# Approximate values from a learned model for possibly hypothetical materials (not calculations)

Compound	Space group	Case	Method	Remark	Result
orthorhombic MgSiN₂	Pna2₁	Mgᵢ diffusion, ion charge: 2, path: the easiest	ML-HSE06 on a learned potential's paths	-	migration energy barrier 0.5 eV
monoclinic Cs₃Na₄Ga₆Ni₂Au₉	P2₁/m	-	ML-DFT-HSE06	-	estimated electronic band gap 0.0 eV
Hf-terminated SrHfO₃(101)/Sb(0001) interface	-	-	ML-r²SCAN+rVV10	this method failed a lab check	work of interfacial separation per unit area 0.4 J/m2
triclinic Se₇H₁₃O₈S	P1	-	ML-r²SCAN+rVV10	-	hole effective mass mp* 7 m0